Estimated by a model fitted to DFT

{"formula": "wurtzite AlN", "sg": "P63mc", "case": "nearest-neighbour configuration of one Nb atom in place of a host Al atom and the Fe_Al substitutional defect", "xc": "estimated HSE06", "energy released by the reaction Fe_Al(-1) + Nb_Al(-1) → Fe_Al–Nb_Al(-2) [eV]": 0.31}